Machine-learning estimates, not calculations

Formula, Method, Interface separation energy [J m⁻²]
Cu₂ZnSiTe₄(001) on TlBiS₂(10-14), estimated r2SCAN+rVV10, 0.5